ML estimates for real and hypothetical materials (not simulated directly):

glassy Al24Y14.6Ca4.3O47.5N9.7; ML-r2SCAN+rVV10 (remark: a learned potential made the glass); tensile modulus: 122 GPa
glassy silicon magnesium aluminum oxide (Si0.62Mg0.32Al0.06O1.65); ML-r2SCAN+rVV10 (remark: a learned potential made the glass); tensile modulus: 84 GPa
melt-quenched amorphous Fe-Nb-Co (18 at.% Nb and 13 at.% Co, balance Fe); ML-r2SCAN meta-GGA (remark: a learned potential made the glass; the modulus is about 15% above a fully relaxed glass's); tensile modulus: 146 GPa
glassy silicon potassium lanthanum boron oxide (Si0.55K0.23La0.12B0.1O1.545); ML-r2SCAN+rVV10 (remark: a learned potential made the glass); tensile modulus: 44.2 GPa
glassy lanthanum silicon tellurium oxide (La0.47Si0.34Te0.19O1.765); ML-r2SCAN+rVV10 (remark: a learned potential made the glass); tensile modulus: 65 GPa
glassy zinc gallium silicon oxide (Zn0.55Ga0.24Si0.21O1.33); ML-r2SCAN+rVV10 (remark: a learned potential made the glass); tensile modulus: 87 GPa
amorphous Mg66Co34 oxide; ML-r2SCAN+rVV10 (remark: a learned potential made the glass); tensile modulus: 116 GPa
amorphous Co91B6Fe3; ML-r2SCAN meta-GGA (remark: a learned potential made the glass; the modulus is about 15% above a fully relaxed glass's); tensile modulus: 157 GPa
glassy Nb-Y-O (cation ratio Nb:Y = 86:14); ML-r2SCAN+rVV10 (remark: a learned potential made the glass); tensile modulus: 71 GPa
melt-quenched amorphous Co-B-P (17 at.% B and 13 at.% P, balance Co); ML-r2SCAN meta-GGA (remark: a learned potential made the glass; the modulus is about 15% above a fully relaxed glass's); tensile modulus: 179 GPa
glassy Te-Ge-S (14 at.% Ge and 13 at.% S, balance Te); ML-r2SCAN+rVV10 (remark: a learned potential made the glass); tensile modulus: 19.0 GPa
glassy Sb-Ba-Ag (23 at.% Ba and 22 at.% Ag, balance Sb); ML-r2SCAN+rVV10 (remark: a learned potential made the glass); tensile modulus: 35.1 GPa
amorphous Al19.1P11.4Mg6.2O63.3; ML-r2SCAN+rVV10 (remark: a learned potential made the glass); tensile modulus: 97 GPa
glassy Si17.8B9.8Zr8.7O56.1N7.7; ML-r2SCAN+rVV10 (remark: a learned potential made the glass); tensile modulus: 74 GPa
glassy Si33.9Te5.1O27.5N33.6; ML-r2SCAN+rVV10 (remark: a learned potential made the glass); tensile modulus: 152 GPa
glassy tellurium hafnium lutetium oxide (Te0.42Hf0.39Lu0.19O1.905); ML-r2SCAN+rVV10 (remark: a learned potential made the glass); tensile modulus: 77 GPa
melt-quenched amorphous Fe-B-Ga (13 at.% B and 3 at.% Ga, balance Fe); ML-r2SCAN meta-GGA (remark: a learned potential made the glass; the modulus is about 15% above a fully relaxed glass's); tensile modulus: 156 GPa
glassy B27.1Si14O39.5N19.4; ML-r2SCAN+rVV10 (remark: a learned potential made the glass); tensile modulus: 68 GPa
glassy Se-Sb (21 at.% Sb, balance Se); ML-r2SCAN+rVV10 (remark: a learned potential made the glass); tensile modulus: 16.3 GPa
glassy C-Al-N (18 at.% Al and 6 at.% N, balance C, ρ = 3.176 g/cm³); ML-r2SCAN+rVV10 (remark: a learned potential made the glass); tensile modulus: 516 GPa
glassy Sr-Zr-Ba-O (cation ratio Sr:Zr:Ba = 85:12:3); ML-r2SCAN+rVV10 (remark: a learned potential made the glass); tensile modulus: 56 GPa
glassy Ta22Mg15.9O44.7N17.4; ML-r2SCAN+rVV10 (remark: a learned potential made the glass); tensile modulus: 127 GPa
amorphous Cu64Y36 oxide; ML-r2SCAN+rVV10 (remark: a learned potential made the glass); tensile modulus: 89 GPa
amorphous Si17Se63S20; ML-r2SCAN+rVV10 (remark: a learned potential made the glass); tensile modulus: 11.0 GPa
glassy Si31.4Zn6.4O47.8N14.3; ML-r2SCAN+rVV10 (remark: a learned potential made the glass); tensile modulus: 96 GPa
glassy Ta-Al-O (cation ratio Ta:Al = 80:20); ML-r2SCAN+rVV10 (remark: a learned potential made the glass); tensile modulus: 93 GPa
glassy zinc indium silicon oxide (Zn0.5In0.35Si0.15O1.325); ML-r2SCAN+rVV10 (remark: a learned potential made the glass); tensile modulus: 95 GPa
amorphous Si63Al37 oxynitride with 44% N; ML-r2SCAN+rVV10 (remark: a learned potential made the glass); tensile modulus: 168 GPa
glassy tin silicon gallium oxide (Sn0.53Si0.26Ga0.21O1.895); ML-r2SCAN+rVV10 (remark: a learned potential made the glass); tensile modulus: 102 GPa
glassy Si26.7Ti12.6O24.9N35.8; ML-r2SCAN+rVV10 (remark: a learned potential made the glass); tensile modulus: 159 GPa
glassy (Sc0.65Al0.2La0.15)2O3; ML-r2SCAN+rVV10 (remark: a learned potential made the glass); tensile modulus: 125 GPa
glassy Al12.5Zr11.2B10Si7.9O30.9N27.4; ML-r2SCAN+rVV10 (remark: a learned potential made the glass); tensile modulus: 139 GPa